compound	symmetry	case	method	ΔEf [eV]
InGeAsS	R3m	neutral V_S, S-rich	ML-r²SCAN	2.6
U3Zr2C5	C2/m	neutral C vacancy, C-rich	ML-r²SCAN	1.7
CaLi₂B₂S	I4/mmm	neutral V_S, S-rich	ML-r²SCAN	5.3
MgHgS₂	Pna2₁	neutral V_S, S-rich	ML-r²SCAN	2.2
KCuSiTe₂S	Cmcm	neutral V_Cu, Cu-rich	ML-r²SCAN+rVV10	0.5
SrIn2AsP	P-3m1	neutral Sr vacancy, Sr-rich	ML-r²SCAN+rVV10	3.9
SrPd6As2	P4/mmm	neutral Sr vacancy, Sr-rich	ML-r²SCAN	4.0
MgSi₂Sb	Fm-3m	neutral V_Sb, Sb-rich	ML-r²SCAN+rVV10	0.3
FeAl	R3m	neutral V_Al, Al-rich	ML-r²SCAN	1.9
Mg₁₅NiS₁₆	Im-3m	neutral V_Mg, Mg-rich	ML-r²SCAN	5.3
Ba₂Cd₂As₂O	P6₃/mmc	neutral V_As, As-rich	ML-r²SCAN	2.9
MgTiO₃	R-3	neutral V_Mg, Mg-rich	ML-r²SCAN	9.5